Learned estimates of DFT results for known or invented materials (not first-principles results)

We ran ML-DFT (r2SCAN) on 27.6Al2O3–50.7SiO2–21.6Y2O3 glass (mol%) (remark: a learned potential made the glass) and found that its estimated band gap (tail states included) is 4.53 eV.
When 44.9La2O3–55.1SiO2 glass (mol%) is calculated with ML-hybrid DFT (HSE06) (remark: a learned potential made the glass), the estimated band gap (tail states included) is 5.50 eV.
We ran ML-hybrid DFT (HSE06) on Al0.58Si0.42O0.873N0.558 glass (remark: a learned potential made the glass) and found that its estimated band gap (tail states included) is 4.23 eV.
We ran ML-hybrid DFT (HSE06) on amorphous Si84Mg16 oxynitride with 7% N (remark: a learned potential made the glass) and found that its estimated band gap (tail states included) is 5.08 eV.
We ran ML-hybrid DFT (HSE06) on 44.5Al2O3–23.5Y2O3–31.9GeO2 glass (mol%) (remark: a learned potential made the glass) and found that its estimated band gap (tail states included) is 5.09 eV.
When As22Si17Te53Ge8 glass is calculated with ML-hybrid DFT (HSE06) (remark: a learned potential made the glass), the estimated bandgap energy with band tails omitted is 1.54 eV.
When Ge41As34S25 glass is calculated with ML-r²SCAN+D3 (remark: a learned potential made the glass), the estimated bandgap energy with band tails omitted is 1.32 eV.
When Si0.66Mg0.25Ta0.09O0.954N0.56 glass is calculated with ML-hybrid DFT (HSE06) (remark: a learned potential made the glass), the estimated band gap (tail states included) is 3.90 eV.